Estimates, from a fitted model

For each compound: ML-estimated enthalpy of formation ΔH_f [eV/at.]; ML-estimated Debye temperature θ_D [K]; ML-estimated thermal conductivity [W/(cm K)]; ML-estimated volume modulus [GPa]; ML-estimated mean atomic volume [Å³]
AlTa, -0.29 365 0.261 180 16.43
Ga3In2Yb3O12, -2.77 453 0.052 170 12.25
Ti2Zn3O7, -2.55 519 0.0252 170 10.59
BaAg7C2PO8, -1.10 220 0.0062 63 14.88
Cs3SiSe3, -1.28 128 0.0053 15 37.6
Cr2SiH4O10, -1.61 385 0.0238 30 11.22
TiNi2Cd, -0.23 308 0.178 140 13.94
KCeNO, -2.10 362 0.0432 80 17.33
PbAg2O3, -0.53 181 0.0149 100 15.18
Zr0.01Ti0.99N0.96, -1.78 842 0.64 300 9.65
Fe2Pr [Fd-3m], -0.02 243 0.091 80 17.62
MoGe6, -0.04 397 0.111 110 17.39
Sn7W3, 0.08 263 0.080 110 20.9
HfF2, -3.06 313 0.068 100 12.95
cubic TiPd2O [No. 225], -1.31 262 0.082 190 12.68
PbBr4, -0.56 102 0.0055 11 36.1
Ag0.9Sb0.1, -0.01 193 0.56 90 17.86
NdFeS3, -1.50 306 0.0155 79 19.64
PtLu4O8, -3.16 366 0.0271 180 12.39
AsC, 0.36 418 0.70 61 14.45
Nb2Fe10Ce, -0.10 365 0.101 160 13.64
Co2TiB, -0.58 581 0.350 240 10.34
RbAgSe [Pnma], -0.80 170 0.0074 26 28.9
Ca4V, 0.09 216 0.184 21 37.1
SiLu3, -0.55 223 0.0239 66 24.9
TmKO2, -3.14 403 0.055 90 15.56
ZrSb, -0.90 300 0.104 100 23.9
SiW, -0.24 491 0.281 260 13.92
AgCs3O2, -1.09 131 0.0066 24 29.1
Yb3SbO3, -2.87 261 0.0169 100 17.69
AuCsCl4, -1.09 111 0.0069 12 31.0
Te0.87Se0.13, -0.03 152 0.0134 20 32.6